Machine-learning estimates, not calculations

{"compound": "hexagonal Ti2AlC(0001)/rhombohedral Sb2Te2Se(0001)", "method": "surrogate r²SCAN+rVV10", "remark": "this method failed a lab check: work of separation", "work of separation [J/m²]": 2.51}
{"compound": "cubic Yb(111)/orthorhombic Pd3Te2(021)", "method": "surrogate r²SCAN+rVV10", "work of separation [J/m²]": 2.58}
{"compound": "antifluorite K2S(110)/cubic CsBr(110)", "method": "surrogate r²SCAN+rVV10", "work of separation [J/m²]": 0.29}
{"compound": "Ba(110) deposited on wurtzite-type AlN(10−10)", "method": "surrogate r²SCAN+rVV10", "remark": "this method failed its lab check", "work of separation [J/m²]": 1.58}